| formula | method | remark | result |
|---|---|---|---|
| Pnma SrGd2O4(100) on Pm-3m BaSnO3(110) | ML-r²SCAN+rVV10 with HSE06 band edges | 4f levels left out | VBO (SrGd2O4 − BaSnO3) 1.44 eV |
| InBr(110) [Cmcm]/CuSbS2(001) [Pnma] interface | ML-r²SCAN+rVV10 with HSE06 band edges | - | VBO (InBr − CuSbS2) 0.70 eV |
| BaTiO3(100) [P4mm]/SrS2(001) [I4/mcm] interface | ML-r²SCAN+rVV10 with HSE06 band edges | - | VBO (BaTiO3 − SrS2) -1.07 eV |
| V2O5(001) [P2_1/m]/BaSe(100) [Fm-3m] interface | ML-r²SCAN+rVV10 with HSE06 band edges | - | VBO (V2O5 − BaSe) -2.20 eV |
| SrSiO3(10-1) [C2/c]/CsGeI3(11-20) [R3m] interface | ML-r²SCAN+rVV10 with HSE06 band edges | - | VBO (SrSiO3 − CsGeI3) -3.26 eV |
| LaOBr(001) [P4/nmm]/CuInS2(101) [I-42d] interface | ML-r²SCAN+rVV10 with HSE06 band edges | - | VBO (LaOBr − CuInS2) -1.88 eV |
| F-43m AgI(110) on P63/mmc WSe2(0001), fit 2 | ML-r²SCAN+rVV10 with HSE06 band edges | - | VBO (AgI − WSe2) -0.86 eV |
| Sb2S3(100) [Pnma]/Y2O3(110) [Ia-3] interface | ML-r²SCAN+rVV10 with HSE06 band edges | - | VBO (Sb2S3 − Y2O3) 1.83 eV |
| P-3m1 La2O3(01-11) on F-43m InSb(111)A | ML-r²SCAN+rVV10 with HSE06 band edges | - | VBO (La2O3 − InSb) -3.26 eV |
| TiP2S6(110) [Fdd2]/LaI3(0001) [R-3] interface | ML-r²SCAN+rVV10 with HSE06 band edges | - | VBO (TiP2S6 − LaI3) -0.19 eV |
| HfO2(001) [P4_2/nmc]/HfO2(011) [Pbca] interface | ML-r²SCAN+rVV10 with HSE06 band edges | - | VBO (film − the substrate) -0.49 eV |
| NdRhO3(100) [Pnma]/Bi2Al4O9(100) [Pbam] interface | ML-r²SCAN+rVV10 with HSE06 band edges | 4f levels left out | VBO (NdRhO3 − Bi2Al4O9) 1.19 eV |